Estimates, from a fitted model

ML-estimated linear thermal expansion coefficient [10⁻⁶ K⁻¹]:
Cu₁.₆₂Tl₀.₁₈S = 21.3
Cs₂CeAs₂S₈ = 21.4
WSF₆ = 28.3
BrCl₅ (Cmc2₁) = 47.0
FeNb₂S₆ = 12.1
IrTi₃Sr₄O₁₂ = 9.9
EuCs₂CdSb₂ = 24.0
Dy₂O₆Sr₃ = 10.5